Estimated by a model fitted to DFT

## NdGaO3(001)/BiTaO4(110) interface
ML-r2SCAN+rVV10 results
work of interfacial separation: 1.99 J/m^2